| Compound | Space group | Case | Theory | Remark | Result |
|---|---|---|---|---|---|
| Mg2Mn3Co3Bi2O16 | C2/m | at 300 K | ML-r2SCAN+U | - | lattice thermal conductivity κ_pure of isotopically pure material 8.8 W/m·K |
| amorphous Sb16Te72S12 | - | - | ML-r2SCAN+rVV10 | a learned potential made the glass | E_form 0.05 eV/atom |
| Ga2Co3WTa2As | #21 | Ga vacancy hopping, path: the easiest | ML-r2SCAN on a learned potential's paths | - | diffusion energy barrier 2.01 eV |
| Zr2MoIr intermetallic | #225 | (111) surface | ML-RPBE | - | RPBE-calculated adsorption energy E_ads for CO -2.48 eV |
| Ba2HfTiO6 | Fm-3m | (331) surface, from the bulk band edges | ML-HSE06 | - | ionization potential 6.91 eV |
| cobalt indium aluminum oxide (Co2InAlO6) | #19 | - | ML-r2SCAN+U | - | formation energy per atom -1.90 eV/atom |
| IrRh on amorphous Al2O3 | - | - | ML-r²SCAN | a learned potential made the glass | unrelaxed work of separation 1.37 J m⁻² |
| Ge/Zn0.0625Mg0.9375S0.6875Te0.3125 interface, (110) orientation, at the in-plane lattice constant of GaAs | - | - | ML-HSE06 + spin-orbit coupling | this method failed a lab check | barrier height for electrons going from the first layer to the second layer 0.36 eV |
| a-GeSbSe (atomic ratio Ge:Sb:Se = 17:52:31) | - | - | ML-r²SCAN | a learned potential made the glass | static relative permittivity 33.5 |
| I4/mmm TiAl3(101) on P-4m2 AlGaAs2(100) [zincblende (110)] | - | - | ML-r2SCAN+rVV10 with HSE06 band edges | this method failed a lab check | n-type Schottky barrier 0.83 eV |
| HfZr3P4Ru8 | #12 | - | ML-r²SCAN | - | formation energy per atom -0.88 eV/atom |
| Y2Pd intermetallic | #139 | - | ML-r²SCAN | - | unscreened plasma frequency 3.86 eV |